Crystal & Space group & System & Theory & Remark & Result \\
\hline
orthorhombic Y2MgNi & Pnma & - & ML-PBEsol & - & predicted band gap 0.00 eV \\
CdS0.3125Se0.6875/InAs on GaSb(001) & - & - & ML-HSE06 + SOC & this method failed a lab check & electron barrier from the first layer into the second -0.34 eV \\
monoclinic NaCu15Mo8O32 & C2 & - & ML-r²SCAN & - & bulk modulus 40.6 GPa \\
tetragonal CuGa2PS2(001) & I-4m2 & from the bulk band edges & ML-r²SCAN & - & ionization energy 4.73 eV \\